| crystal | theory | remark | Schottky barrier to the conduction band [eV] |
|---|---|---|---|
| Fm-3m Ir(110) on P21/c SrBiO3(10-1) | ML-r²SCAN+rVV10 with HSE06 band edges | this method failed a lab check | 0.22 |